Zinc dissolved at low concentration in fcc Ru was studied in ML-DFT-r2SCAN, where its ΔH_sol (elemental solute reference) equals 0.24 eV.